Surrogate-model predictions

We ran surrogate r2SCAN+rVV10 on R-3 NiTiO3(10-11) on P212121 GeF2(101) and found that its work of separation is 1.5 J/m².
We ran surrogate r2SCAN+rVV10 on Pm-3m LaZn(110) on a Pmc2_1 AlGaN2(010) [wurtzite (10-10)] substrate (remark: this method failed a lab check: work of separation) and found that its work of separation is 2.8 J/m².